# Properties predicted by machine learning

When AlTaSc3C4 (P3m1) (for T = 300 K) is calculated with ML-r²SCAN, the isotopically pure lattice thermal conductivity is 15.7 W/(m K).

We ran ML-r²SCAN on Sm7Y2Mn9Mo2O35 (C2) (at 300 K) and found that its isotopically pure lattice thermal conductivity is 3.4 W/(m K).

When BeMnCaP2 (P3m1) (for T = 300 K) is calculated with ML-r2SCAN+rVV10, the isotopically pure lattice thermal conductivity is 11.0 W/(m K).

When MgRh2S4 (P42/nmc) is calculated with ML-r2SCAN+rVV10, the average lattice thermal conductivity κL at 300 K without isotope scattering (Boltzmann transport equation, r2SCAN) is 19.6 W/(m K).

When AuCuSe (Pbcm) (for T = 300 K) is calculated with ML-r2SCAN+rVV10, the isotopically pure lattice thermal conductivity is 1.38 W/(m K).

When VCs3Se3S (Pnma) (temperature: 300) is calculated with ML-r2SCAN+rVV10, the average lattice thermal conductivity κL at 300 K without isotope scattering (Boltzmann transport equation, r2SCAN) is 0.291 W/(m K).

We ran ML-r2SCAN+rVV10 on BaGeTeSe (Pmn2_1) (temperature: 300) and found that its average lattice thermal conductivity κL at 300 K without isotope scattering (Boltzmann transport equation, r2SCAN) is 0.95 W/(m K).

When InAl2N3 (I4/m) is calculated with ML-r2SCAN+rVV10, the average lattice thermal conductivity κL at 300 K without isotope scattering (Boltzmann transport equation, r2SCAN) is 47 W/(m K).

When Ti5Cs3Cl16O (C2/m) (for T = 300 K) is calculated with ML-r2SCAN+U+rVV10, the isotopically pure lattice thermal conductivity is 0.71 W/(m K).

When HgCdMg2Se4 (P4mm) (for T = 300 K) is calculated with ML-r2SCAN+rVV10, the isotopically pure lattice thermal conductivity is 1.78 W/(m K).

When W2CoYO8 (P3) (for T = 300 K) is calculated with ML-r²SCAN, the isotopically pure lattice thermal conductivity is 2.65 W/(m K).

We ran ML-r2SCAN+rVV10 on ScAgCaSe3 (P2_1/m) (for T = 300 K) and found that its isotopically pure lattice thermal conductivity is 1.16 W/(m K).